Properties predicted by machine learning for known or invented materials:

ML-r2SCAN+rVV10 predicts that a (102̄) slab of CuAl₃PN₅ (P2₁, monoclinic) has an ionization potential of 4.36 eV.
ML-r2SCAN+U predicts that the (001) surface of Cr2GeO5 (Pmmn) has an ionization potential of 6.21 eV.
ML-r2SCAN+rVV10 predicts that a (010) slab of Tl₂Si₂S₇ (P1̄, triclinic) has an ionization potential of 5.96 eV.
ML-r²SCAN predicts that the (110) surface of Pt2Y2O7 (Fd-3m) has an ionization potential of 4.58 eV.
ML-r²SCAN predicts that a (011̄2) slab of ScGaO₃ (R3̄, rhombohedral) has an ionization potential of 6.05 eV.
ML-r²SCAN gives a (010) slab of NaGaOS (P2₁/c, monoclinic) an ionization potential of 5.72 eV.
ML-r²SCAN gives a (011̄2) slab of Na₃AgMo₂S₈ (R3̄m, rhombohedral) an ionization potential of 5.58 eV.
ML-r²SCAN predicts that the (010) surface of Li2SnSiS4 (Cm) has an ionization potential of 5.79 eV.
ML-r2SCAN+rVV10 predicts that a (111̄) slab of Rb₂SiSe₂S (C2/m, monoclinic) has an ionization potential of 4.53 eV.
ML-r²SCAN predicts that a (100) slab of Ca₅CrSn₂As₇ (Pbam, orthorhombic) has an ionization potential of 3.55 eV.
ML-r2SCAN+rVV10 gives a (212) slab of BaHgS₂ (Pnma, orthorhombic) an ionization potential of 5.03 eV.
ML-r²SCAN predicts that the (131) surface of Be2SbN3 (C2/m) has an ionization potential of 5.25 eV.
ML-r2SCAN+rVV10 predicts that a (011) slab of Cs₂LiNbTe₄ (Fddd, orthorhombic) has an ionization potential of 4.39 eV.
ML-r²SCAN gives the (0001) surface of CuAl2Sb2O7 (R32) an ionization potential of 5.09 eV.
ML-r2SCAN+rVV10 gives a (011̄5) slab of Ba₂Y₅FeO₁₀ (R3̄m, rhombohedral) an ionization potential of 2.70 eV.
ML-r²SCAN predicts that a (201̄) slab of AuInSe₂ (C2/m, monoclinic) has an ionization potential of 5.72 eV.
ML-r2SCAN+rVV10 predicts that a (105) slab of Sr₂Pb₂TeSe₃ (I4/mmm, tetragonal) has an ionization potential of 4.43 eV.
ML-r²SCAN predicts that a (110) slab of MgC₂ (P4₂/mnm, tetragonal) has an ionization potential of 6.19 eV.
ML-r²SCAN predicts that a (110) slab of Mg₂Ta₉Nb₃O₃₂ (P1, triclinic) has an ionization potential of 7.31 eV.
ML-r²SCAN gives a (110) slab of SnTaO₃F (Pna2₁, orthorhombic) an ionization potential of 6.19 eV.
ML-r2SCAN+rVV10 predicts that a (112̄0) slab of Y₃MgAlS₇ (P6₃, hexagonal) has an ionization potential of 4.91 eV.
ML-r²SCAN predicts that the (31-1) surface of Sr2CeThN4 (P2/m) has an ionization potential of 2.86 eV.
ML-r2SCAN+rVV10 predicts that the (001) surface of SnTe2 (P21/c) has an ionization potential of 5.30 eV.
ML-r²SCAN gives a (110) slab of ordered Mg₀.₇₅Hg₀.₂₅Te (I4̄2m, tetragonal) an ionization potential of 5.92 eV.